Learned estimates of DFT results for real and hypothetical materials (not calculations):

When LaI3 [Cmcm] is calculated with ML-r²SCAN, the ion-clamped dielectric constant (r²SCAN) is 5.05. We ran ML-r2SCAN with HSE06 band edges on a native boron interstitial (Bᵢ) in Be₂KB₃O₇ [C2/c] (under the most favorable growth conditions for the defect) (remark: further charges may be stable) and found that its defect formation energy at mid-gap is 4.21 eV.